Q: What does ML-HSE06 give for VNbO<sub>5</sub> (space group P2<sub>1</sub>/c)?
A: The normal-incidence reflectance below the band gap is 0.129.

Task: estimate the ML-HSE06 result for Ca<sub>4</sub>P<sub>2</sub>Se (space group I4/mmm).
Answer: normal-incidence reflectance below the band gap 0.187

Q: What does ML-r2SCAN give for In<sub>2</sub>Be<sub>4</sub>O<sub>7</sub> (space group P6<sub>3</sub>/mmc)?
A: The normal-incidence reflectance below the band gap is 0.092.

Q: What does ML-HSE06 give for ZrCa<sub>2</sub>S<sub>4</sub> (space group Pnma)?
A: The normal-incidence reflectance below the band gap is 0.132.

Task: estimate the ML-HSE06 result for HfNiBr<sub>6</sub> (space group P-31c).
Answer: normal-incidence reflectance below the band gap 0.110

Q: What does ML-r²SCAN and r²SCAN+rVV10 give for ZnSrTe<sub>2</sub> (space group R-3m)?
A: The normal-incidence reflectance below the band gap is 0.185.

Task: estimate the ML-HSE06 result for CuSr<sub>2</sub>O<sub>2</sub>F<sub>2</sub> (space group I4/mmm).
Answer: normal-incidence reflectance below the band gap 0.086

Q: What does ML-HSE06 give for YBiTeS2 (space group R3)?
A: The normal-incidence reflectance below the band gap is 0.253.